## AgBiGa4Te8 in C2, no. 5
ML-HSE06 results
predicted VBM–CBM gap: 1.06 eV

## rhombohedral Ti8C5(01-12) deposited on cubic C(100)
ML-r2SCAN+rVV10 with HSE06 band edges results
remark: this method failed a lab check
n-type SBH: 4.12 eV

## HfSe2 in P-3m1, no. 164, technetium at the hafnium position
ML-HSE06 results
remark: further charges may be stable
E(+1/0) - E_VBM: 0.07 eV

## amorphous Se45Ge22S26Te7
ML-r2SCAN with HSE06's shift results
remark: a learned potential made the glass; this method failed a lab check
predicted optical band gap (Tauc): 1.72 eV

## Mn3FeCr2(AsO4)6 in P1, no. 1
ML-r2SCAN+U results
hole effective mass mp*: 5.2 m₀

## Hf7Ge2Au2 in Imm2, no. 44, (010) face
ML-r2SCAN results
γ_surf: 1.90 J/m^2

## CaZrO3/BiGaO3 heterojunction, (001) orientation, at the in-plane lattice constant of PbSn0.75Ti0.25O3
an ML model of a dielectric-dependent hybrid + SOC results
remark: this method failed a lab check
VBO (CaZrO3 − BiGaO3): -1.30 eV

## Pt3Sn(111)/monolayer BiOI junction
ML-r2SCAN+rVV10 results
Wad (unrelaxed): 0.38 J/m^2